Machine-learning estimates, not calculations

| crystal | symmetry | system | theory | remark | result |
|---|---|---|---|---|---|
| wurtzite ZnO | P63mc | Ca on Zn's site next to N on O's site | estimated HSE06 | - | pair binding energy (> 0 is attractive) for Ca_Zn^{×} + N_O^{×} -> (Ca_Zn–N_O)^{×} 0.08 eV |
| β-Ga2O3 | C2/m | C on O's site next to interstitial Co | ML-estimated HSE06 | shallow levels aren't counted | (0/−) CTL above the VBM 3.73 eV |
| 4H-SiC | - | Li interstitial complexed with the vanadium interstitial | surrogate HSE06 | - | pair binding energy (> 0 is attractive) for EF at the VBM -0.92 eV |
| h-BN | P63/mmc | Al on B's site next to Zr on B's site | ML-predicted HSE06 | shallow levels aren't counted | (+/0) CTL above the VBM 3.5 eV |
| ZrSiO4 | I41/amd | Ti on Zr's site next to interstitial Mn | ML-predicted HSE06 | shallow levels aren't counted | (−/2−) CTL above the VBM 5.91 eV |
| hexagonal GaN | - | (Cl_i–Li_i) defect complex | ML-HSE06 | - | pair binding energy (> 0 is attractive) for Cl_i′ + Li_i^{•} -> (Cl_i–Li_i)^{×} 0.92 eV |
| anatase (TiO2) | - | (F_O–Na_Ti) defect complex | ML-predicted HSE06 | shallow levels aren't counted | (2+/+) CTL above the VBM 0.89 eV |
| wurtzite AlN | - | (As_N–Zn_Al) defect complex | surrogate HSE06 | - | pair binding energy (> 0 is attractive) for EF at the VBM 2.72 eV |